Properties predicted by machine learning for materials that may not exist:

(TiO2)0.812(GeO2)0.146(Ta2O5)0.042 glass
functional: ML-r²SCAN+rVV10
remark: a learned potential made the glass
formation energy: -3.05 eV atom⁻¹

SrCu2GeTe4 (space group I-42m)
functional: ML-r²SCAN+rVV10
estimated E_gap: 0.05 eV